Cd(0001) on CrB-type VB(111) by ML-r²SCAN+rVV10 (remark: this method failed a lab check) → interface separation energy 1.9 J/m²